Machine-learned estimates follow: all values approximate what the named method would give, and none is a calculation or measurement. Some random noise has been added.

Our ML-predicted r²SCAN estimate of the work of separation for V-terminated vanadium diboride (0001) covered first with an amount of Cl equivalent to 0.33 ML and then with iridium(111) (remark: not checked against measurements) is about 0.10 J m⁻².
Based on ML-predicted r2SCAN+rVV10, the separation energy per unit area (after relaxation, impurity kept on the side that minimizes the energy) for osmium diboride (210) coated with tin(100), with 1.7e14 atoms/cm² of N at the boundary (remark: this method has passed no lab check, and failed one on pairs that react) is estimated at 1.8 J m⁻².
Property: relaxed interfacial work of separation; system: cerium(001)/tantalum hemicarbide (01-12) with 8.0e14 S atoms per square centimetre between film and substrate (remark: not checked against measurements); ML-predicted r²SCAN value: about 2.3 J m⁻².
ML-predicted r²SCAN | the rhodium(001)/β-silicon nitride-structured silicon nitride (0001) junction incorporating 0.87 ML of H (remark: not checked against measurements) | interfacial work of separation | 0.8 J m⁻²
For barium oxide (001) coated with tin(100), with 9.9e14 atoms/cm² of F at the boundary (remark: this method failed a lab check: a work of adhesion's change between two substrates), the relaxed work of separation (cost per unit area of detaching the film, with the impurity on the more favourable face) expected from ML-predicted r2SCAN+rVV10 is 1.3 J m⁻².
At the ML-predicted r²SCAN level, the work of separation (relaxed, with the impurity staying on whichever surface gives the lower energy) for a film of tin(100) on B-terminated scandium diboride (11-21) with Cr at an areal density of 9.5 nm^-2 at the interface (remark: not checked against measurements) is about 2.6 J m⁻².
For reference, the ML-predicted r²SCAN film-substrate work of separation (including relaxation, with the impurity remaining on the surface where it is more stable) for a layer of iron(110) on a substrate of tungsten trioxide (001) with 9.2e14 atoms/cm² of B sandwiched between them (remark: not checked against measurements) is 1.0 J m⁻².
In ML-predicted r2SCAN+rVV10, the separation energy per unit area (after relaxation, impurity kept on the side that minimizes the energy) associated with a layer of ruthenium aluminide (110) on a substrate of rhenium diboride (10-10) with 1.3e15 Ti atoms per square centimetre sandwiched between them (remark: this method has passed no lab check, and failed one on pairs that react) is 5.2 J m⁻².
In the ML-predicted r2SCAN+rVV10 description of bismuth(0001) on cobalt disilicide (110) with C at 2.5 atoms per nm² where the two meet (remark: this method has passed no lab check, and failed one on pairs that react), the separation energy per unit area (after relaxation, impurity kept on the side that minimizes the energy) is 0.98 J m⁻².
At the ML-predicted r²SCAN level, the separation energy per unit area (after relaxation, impurity kept on the side that minimizes the energy) for a layer of silver(111) on a substrate of α-cristobalite-structured silica(001) with O at 7.6 atoms per nm² sandwiched between them (remark: not checked against measurements) is 2.3 J m⁻².
Applied to the CuZn(110)/strontium orthotitanate (001) boundary decorated with 11.1 atoms/nm² of O (remark: this method failed a lab check: a work of adhesion's change between two substrates), ML-predicted r2SCAN+rVV10 gives the relaxed separation energy per unit area as about 1.4 J m⁻².
Property: relaxed separation work; system: the bismuth(0001)/B-terminated ditungsten boride (001) junction incorporating S impurities at 1.4e15 cm⁻² (remark: this method has passed no lab check, and failed one on pairs that react); ML-predicted r2SCAN+rVV10 value: 0.7 J m⁻².
Result for iridium(001) deposited over 1.1e15 atoms/cm² of H on yttrium oxide (110) (remark: not checked against measurements), ML-predicted r²SCAN level, relaxed separation work: 1.0 J m⁻².
ML-predicted r²SCAN predicts the relaxed separation energy per unit area for VSi-terminated trivanadium silicide (001) covered first with 5.7e14 H atoms per square centimetre and then with copper(001) (remark: not checked against measurements) to be 2.3 J m⁻².
The ML-predicted r2SCAN+rVV10 data give the film-substrate work of separation (including relaxation, with the impurity remaining on the surface where it is more stable) for a layer of ruthenium(0001) on a substrate of baddeleyite-structured hafnium oxide (111) with an amount of C equivalent to 0.81 ML sandwiched between them (remark: this method failed a lab check: a work of adhesion's change between two substrates) as about 0.89 J m⁻².
ML-predicted r²SCAN puts the relaxed interfacial work of separation for an overlayer of ruthenium aluminide (110) on magnesium aluminate (001) with 10.0 atoms of O per square nanometre at the buried interface (remark: not checked against measurements) at 0.6 J m⁻².
Q: What is the ML-predicted r²SCAN separation energy per unit area (after relaxation, impurity kept on the side that minimizes the energy) for the molybdenum(110)/baddeleyite-structured hafnium oxide (111) junction incorporating 8.2e14 F atoms per square centimetre (remark: not checked against measurements)? A: 1.2 J m⁻².
